Properties predicted by machine learning for materials that may not exist

Ge4GdSb3O13 (space group R3m, No. 160) was studied in ML-r2SCAN, where its effective hole mass for density of states calculations equals 5 m₀. Gd2MgHfO6 (space group Ibca, No. 73) was studied in ML-r2SCAN, where its effective hole mass for density of states calculations equals 5 m₀. Within ML-r2SCAN, BaCa2F7 (space group C2/m, No. 12) is found to have an effective hole mass for density of states calculations of 9 m₀. Within ML-r2SCAN, Na2Sr3LiMn6P7 (space group P-4m2) is found to have an effective hole mass for density of states calculations of 2.4 m₀. Within ML-r2SCAN+rVV10, Ba3YAl2GaS9 (space group Cc, No. 9) is found to have an effective hole mass for density of states calculations of 3.4 m₀. Within ML-r2SCAN+rVV10, NaNCl6 (space group R-3m) is found to have an effective hole mass for density of states calculations of 4 m₀. Within ML-r2SCAN, Sr3Pr3ErTiCu4Se12 (space group P-1, No. 2) is found to have an effective hole mass for density of states calculations of 3.3 m₀. Within ML-r2SCAN, RbLa(CO3)2 (space group C2/c) is found to have an effective hole mass for density of states calculations of 7 m₀. Within ML-r2SCAN, MgHfO2 (space group P63/mmc, No. 194) is found to have an effective hole mass for density of states calculations of 1.3 m₀. NbOF3 (space group Cmcm, No. 63) was studied in ML-r2SCAN, where its effective hole mass for density of states calculations equals 5 m₀. Within ML-r2SCAN, CaV2O(P4O13)(P2O7) (space group C2/m, No. 12) is found to have an effective hole mass for density of states calculations of 7 m₀. MgIrO3 (space group P21/m) was studied in ML-r2SCAN+rVV10, where its effective hole mass for density of states calculations equals 5 m₀. SrSb2O6 (space group P-31m, No. 162) was studied in ML-r2SCAN, where its effective hole mass for density of states calculations equals 14 m₀. Ag5VS4Cl2 (space group Amm2) was studied in ML-r2SCAN, where its effective hole mass for density of states calculations equals 1.9 m₀. SrSn5S6 (space group C2/m, No. 12) was studied in ML-r2SCAN+rVV10, where its effective hole mass for density of states calculations equals 0.28 m₀. Fr2Tb6N2Te7 (space group C2/m, No. 12) was studied in ML-r2SCAN+rVV10, where its effective hole mass for density of states calculations equals 0.8 m₀. Co7Br2F12 (space group P-6, No. 174) was studied in ML-r2SCAN, where its effective hole mass for density of states calculations equals 12 m₀. Within ML-r2SCAN+rVV10, CaYMg2InCl10 (space group P21, No. 4) is found to have an effective hole mass for density of states calculations of 3.6 m₀. ZnSb4O9 (space group P2/c, No. 13) was studied in ML-r2SCAN, where its effective hole mass for density of states calculations equals 5 m₀. Cs2NaBiF6 (space group P2, No. 3) was studied in ML-r2SCAN, where its effective hole mass for density of states calculations equals 9 m₀. Within ML-r2SCAN, BaIrO4 (space group P21/c, No. 14) is found to have an effective hole mass for density of states calculations of 10 m₀. KNaCd3O4 (space group Cm, No. 8) was studied in ML-r2SCAN, where its effective hole mass for density of states calculations equals 3.8 m₀. LiInCl2 (space group Ima2, No. 46) was studied in ML-r2SCAN+rVV10, where its effective hole mass for density of states calculations equals 1.4 m₀. RbPbZnBr5 (space group Pbcm, No. 57) was studied in ML-r2SCAN+rVV10, where its effective hole mass for density of states calculations equals 3.9 m₀.